All values below are estimates from a machine-learned model of what the named method would give, not calculations or measurements. Some random noise has been added.

The value we adopt for the estimated r2SCAN interface segregation energy (referenced to the dopant inside the semiconductor, negative if the best interface site attracts it) of Ru (hcp) on Ge(001) with the Nb interstitial at the interface (remark: an idealized interface) is -2.5 eV.
Evaluating the relaxed separation work (lower of the values for leaving the impurity on the film or on the substrate) for an overlayer of Ir(111) on Ru-ended caesium chloride-type RuSi(111) with Al at a coverage of 0.71 ML at the buried interface (remark: not checked against measurements) with estimated r2SCAN gives 3.9 J/m².
The short answer is that the estimated HSE06 defect-defect binding energy for a complex of interstitial B and a single Ta atom replacing Ge at nearest-neighbour separation in Ge (Fd-3m) (remark: all defects neutral) is about 2.00 eV.
Density functional theory with estimated r2SCAN+rVV10 puts the relaxed interfacial work of separation for an overlayer of CuZn(110) on Zr-ended Zr2SnC(0001) (211 MAX structure) with O at a coverage of 2/3 ML at the buried interface (remark: this method has passed no lab check, and failed one on pairs that react) at about 0.7 J/m2.
Our estimated HSE06 estimate of the interstitial binding energy (relative to the existing neutral cluster and a distant neutral interstitial, positive if bound) for the S_i defect added to a vacancy decorated with four P on adjacent substitutional sites in germanium is about 1.59 eV.
For the Nb interstitial located at the SiGe(001)/ZrC (rock salt) boundary (remark: an idealized interface), the estimated r2SCAN segregation energy (best interface site versus semiconductor bulk, negative values favour pile-up) is about -1.4 eV.
For the Pt(001)/tetragonal zirconia-type ZrO2(001) junction incorporating an amount of F equivalent to 0.38 ML (remark: not checked against measurements), the estimated r2SCAN work of separation (relaxed, with the impurity staying on whichever surface gives the lower energy) is 1.25 J/m².
Within the estimated r2SCAN+rVV10 approximation, the relaxed interfacial work of separation for the Bi(0001)/Ti-ended TiB2(0001) (aluminium diboride structure) boundary decorated with 2.29 ML of B (remark: this method has passed no lab check, and failed one on pairs that react) takes the value 1.7 J/m2.
The estimated r2SCAN+rVV10 data give the relaxed separation energy per unit area for the Bi(0001)/B-ended HfB2(0001) (aluminium diboride structure) interface after the addition of 2.7e14 F atoms per square centimetre (remark: this method has passed no lab check, and failed one on pairs that react) as 1.16 J/m².
